# Approximate values from a learned model for real and hypothetical materials

According to ML-HSE06 + SOC, the junction between GaAsSb (Sb content 50%) and Al<sub>0.625</sub>Ga<sub>0.375</sub>As<sub>0.6875</sub>Sb<sub>0.3125</sub>, (001) orientation, at the in-plane lattice constant of GaSb (remark: this method failed a lab check) has a conduction band step from GaAs<sub>0.5</sub>Sb<sub>0.5</sub> to Al<sub>0.625</sub>Ga<sub>0.375</sub>As<sub>0.6875</sub>Sb<sub>0.3125</sub> of 0.47 eV. At the ML-HSE06 + SOC level, the junction between In<sub>0.6875</sub>Al<sub>0.3125</sub>As<sub>0.875</sub>Sb<sub>0.125</sub> and InAsP (P content 93.75%), (001) orientation, at the in-plane lattice constant of InP (remark: this method failed a lab check) shows a conduction band step from In<sub>0.6875</sub>Al<sub>0.3125</sub>As<sub>0.875</sub>Sb<sub>0.125</sub> to InAs<sub>0.0625</sub>P<sub>0.9375</sub> of 0.02 eV. At the ML-HSE06 + SOC level, InAs0.3125P0.6875/InP on In0.625Al0.375As(001) (remark: this method failed a lab check) shows a conduction band step from InAs<sub>0.3125</sub>P<sub>0.6875</sub> to InP of 0.15 eV. At the ML-HSE06 + SOC level, the junction between AlGaP (Al content 31.25%) and AlGaAs (Al content 75%), (001) orientation, at the in-plane lattice constant of Si<sub>0.75</sub>Ge<sub>0.25</sub> (remark: this method failed a lab check) shows a conduction band step from Al<sub>0.3125</sub>Ga<sub>0.6875</sub>P to Al<sub>0.75</sub>Ga<sub>0.25</sub>As of 0.09 eV.